Rough figures, taken from calculations and perturbed at random

* θ-Al2O3, vacancy of O next to a vacancy of O: approximate HSE06 binding energy for E_F pinned at mid-gap -0.03 eV
* 4H-SiC, substitutional Sc on the Si site and Cl substituting for C side by side: approximate HSE06 binding energy (attraction positive) for Cl_C(+2) + Sc_Si(-1) → Cl_C–Sc_Si(+1) 1.61 eV
* diamond cubic Si (Fd-3m), Zn-on-Si substitution with the Ni_i defect as its nearest neighbour: approximate HSE06 binding energy associated with Zn_Si(-1) + Ni_i(0) → Zn_Si–Ni_i(-1) 1.41 eV
* germanium, As-on-Ge substitution immediately neighbouring the F_i defect: approximate HSE06 binding energy (positive if they attract) (As_Ge(+1) + F_i(-1) → As_Ge–F_i(0)) 0.56 eV
* wurtzite GaN, substitutional F on the N sublattice next to a Mn_Ga substitution: approximate HSE06 binding energy at E_F = mid-gap 1.59 eV
* wurtzite AlN, substitutional B on the Al sublattice next to O at a N site: approximate HSE06 binding energy (positive if they attract) (Fermi level at the valence band's top) 0.21 eV
* bixbyite In2O3 (Ia-3), complex of gallium at an indium site and titanium on the indium site: approximate HSE06 binding energy of the pair in charge state +1 -0.07 eV
* monoclinic HfO2, Sc at a Hf site beside Al substituting for Hf: approximate HSE06 complex binding energy for total charge -2 0.05 eV
* β-Ga2O3, Zn-on-Ga substitution with substitutional Fe on the Ga site as its nearest neighbour: approximate HSE06 binding energy when E_F lies at the host's own trapped hole's level 0.58 eV
* α-quartz SiO2, Ge_Si-V_O pair: approximate HSE06 (remark: the host may rearrange around Ge_Si–v_O(-2)) binding energy for E_F pinned at the conduction band's bottom 2.15 eV
* HfZrO4 (Pc), nearest-neighbor pair of Si on the Hf site and Mg replacing a Hf atom, an ordered alloy: approximate HSE06 binding energy (attraction positive) for Mg_Hf(-2) + Si_Hf(0) → Mg_Hf–Si_Hf(-2) 0.26 eV
* HfSiO4 (I41/amd), H atom at an interstitial site beside Si on the Hf site: approximate HSE06 binding energy (positive if they attract) (between neutral defects) 3.26 eV
* rhombohedral LaAlO3 (R-3c), Si on Al's site next to a vacancy of O: approximate HSE06 binding energy evaluated at mid-gap -0.08 eV
* 2H-WSe2, vacancy on the W site beside an O_Se substitution: approximate HSE06 complex binding energy with E_F at the valence band's top 0.7 eV
* wurtzite ZnO, nearest-neighbor pair of a missing O atom and N at an O site: approximate HSE06 neutral complex dissociation energy 0.69 eV
* InGaZnO4 (P2/m), Al atom occupying a Zn site next to N at an O site, an ordered alloy: approximate HSE06 binding energy, neutral complex from neutral partners 1.28 eV
* monoclinic ZrO2 (P21/c), Nb on Zr's site next to Si on Zr's site: approximate HSE06 fixed-charge binding energy (q = +2) -0.11 eV
* zinc-blende GaAs, S occupying one As site and S substituting for As on neighbouring sites: approximate HSE06 (remark: the host may rearrange around S_As–S_As(0)) Fermi-level-dependent binding energy at the conduction band's bottom 0.3 eV
* rutile SnO2, vacant O site next to a V_O vacancy: approximate HSE06 binding energy at E_F = the conduction band's bottom 0.69 eV
* diamond (C), Al substituting for C paired with the C interstitial at nearest-neighbour distance: approximate HSE06 stabilization energy of the pair in Al_C(-1) + C_i(-1) → Al_C–C_i(-2) 1.87 eV
* zinc-blende GaP (F-43m), Cd in place of one Ga atom next to a P vacancy: approximate HSE06 (remark: v_P can rearrange into a lower defect) energy released by the reaction Cd_Ga(-1) + v_P(+1) → Cd_Ga–v_P(0) 1.17 eV
* zinc-blende GaSb (F-43m), nearest-neighbor pair of a Ga_Sb substitution and substitutional Ga on the Sb sublattice: approximate HSE06 (remark: Ga_Sb(-1) may not be converged) energy released by the reaction Ga_Sb(-2) + Ga_Sb(-1) → Ga_Sb–Ga_Sb(-3) -0.53 eV